# ML estimates for real and hypothetical materials (not first-principles results)

## K2Hf3O6(O2) (space group P21/m), (10-1) surface
ML-r²SCAN results
ionisation energy: 4.23 eV

## Zn$_3$Sn$_2$O$_7$ (space group I4/mmm, no. 139), (001) facet
ML-r²SCAN+rVV10 results
ionisation energy: 6.43 eV

## Ba$_2$Ru$_2$O$_7$ (space group Fd-3m, no. 227), (110) facet
ML-r²SCAN results
ionisation energy: 4.09 eV

## MgMnH$_4$ (space group I4$_1$/amd, no. 141), (103) facet
ML-r²SCAN+rVV10 results
ionisation energy: 4.24 eV

## LaScSe$_2$S (space group Pnma, no. 62), (100) facet
ML-r²SCAN results
ionisation energy: 5.98 eV

## Ba$_{12}$CdPt$_5$O$_{18}$ (space group P-1, no. 2), (001) facet
ML-r²SCAN results
ionisation energy: 1.85 eV

## Na$_3$PdRh$_3$O$_8$ (space group R-3m, no. 166), (10-17) facet
ML-r²SCAN results
ionisation energy: 3.88 eV

## CdNb$_2$O$_6$ (space group P4$_2$/mnm, no. 136), (100) facet
ML-r²SCAN results
ionisation energy: 7.82 eV

## CuSc$_5$O$_8$ (space group F-43m, no. 216), (100) facet
ML-r²SCAN results
ionisation energy: 3.18 eV

## ZnMnY$_4$O$_8$ (space group F-43m, no. 216), (100) facet
ML-r²SCAN+U results
ionisation energy: 4.18 eV

## Ca$_3$TeO$_6$ (space group P-31c, no. 163), (10-10) facet
ML-r²SCAN results
ionisation energy: 4.84 eV

## Be$_3$N$_2$ (space group R-3c, no. 167), (01-12) facet
ML-r²SCAN results
ionisation energy: 5.18 eV

## Rb$_4$TlSb$_3$Mo$_2$O$_{16}$ (space group Pmn2$_1$, no. 31), (230) facet
ML-r²SCAN+rVV10 results
ionisation energy: 5.25 eV

## NaInSe$_2$ (space group Fd-3m, no. 227), (310) facet
ML-r²SCAN+rVV10 results
ionisation energy: 5.33 eV

## Hg$_3$GeBr$_2$ (space group C2/m, no. 12), (001) facet
ML-r²SCAN results
ionisation energy: 5.57 eV

## SrCaPF (space group P4/nmm), (102) surface
ML-r²SCAN+rVV10 results
ionisation energy: 3.16 eV